Surrogate-model predictions

Formula & System & Theory & Remark & Position of the 0/-2 level above the VBM [eV] \\
\hline
α-quartz SiO2 & interstitial H in the first coordination shell of Sc substituting for Si & ML-HSE06 & shallow levels aren't counted & 6.35 \\